Provenance: each value below was estimated by a machine-learned model emulating the named method, and none was calculated or measured. Some random noise has been added.

[ML-predicted HSE06] The vacancy-dopant cluster binding energy (amount by which the neutral cluster lies below all its isolated neutral parts) for a vacancy whose nearest neighbours include two Zn and one Sn in Ge is about 2.9 eV.
Turning to the Mg/Ge(001) heterointerface hosting an extra Sc atom between lattice sites (remark: an idealized interface), the ML-predicted r2SCAN best-site segregation energy (interface minus semiconductor interior) amounts to about -1.57 eV.
According to ML-predicted HSE06, the defect-defect binding energy for an interstitial Fe atom directly beside the Ta-on-Zr substitution in monoclinic ZrO2 (remark: all defects neutral) equals 0.7 eV.
The ML-predicted HSE06 functional places the defect binding energy (pair and separate parts all uncharged, positive means bound) for an interstitial Nb atom next to the C_Y substitutional defect in bixbyite Y2O3 at 6.92 eV.
Based on ML-predicted HSE06, the binding energy (separated minus paired, all defects neutral) for one Na atom in an interstitial position as a nearest neighbour of the Pt_Mo substitutional defect in bulk 2H-MoS2 is estimated at 1.16 eV.
Here the binding energy for a substitutional Mo atom with Co occupying one Si site as its nearest neighbour in Si (remark: all defects neutral) is given by ML-predicted HSE06 as about 1.3 eV.
This section concerns β-gallia-type Ga2O3(100) covered first with Al impurities at 2.8e14 cm⁻² and then with Os(0001) (remark: this method failed a lab check: a work of adhesion's change between two substrates), whose work of separation (relaxed separated slabs minus the joined interface, per unit area, with the impurity on its preferred side) in ML-predicted r2SCAN+rVV10 is about 1.53 J/m2.
The ML-predicted r2SCAN functional places the minimum segregation energy (interface minus semiconductor interior, at the most favourable site) for Sb on a host lattice site at an interface site in the Co/Si(001) stack (remark: an idealized interface) at -0.6 eV.
For HfO2 (Pca21) with an interstitial Pd atom sitting right next to Ca at a site normally held by Hf, ML-predicted HSE06 gives the pair binding strength (energy by which the neutral pair lies below its separate neutral constituents) as 5.3 eV.
Evaluating the relaxed interfacial work of separation for Li(110) on Mo2C(111) (ζ-Fe2N structure) with Ti at an areal density of 3.1 nm^-2 between them (remark: not checked against measurements) with ML-predicted r2SCAN gives 2.31 J/m2.
ML-predicted HSE06 predicts the binding energy (separated minus paired, all defects neutral) for a complex of substitutional Bi on the O site and Zr at an interstitial site at nearest-neighbour separation in bixbyite Y2O3 to be about 3.52 eV.
The short answer is that the ML-predicted HSE06 interstitial trapping energy (energy before capture minus energy after, neutral charge states throughout) for the complex formed when the Cu_i defect joins the dopant-decorated vacancy Te4V in silicon is 0.77 eV.
With exchange and correlation described by ML-predicted HSE06, the full dissociation energy (cost of separating the cluster into a vacancy and individual dopants, all neutral) for a vacancy whose nearest neighbours include one N and two Sb in silicon is 5.5 eV.
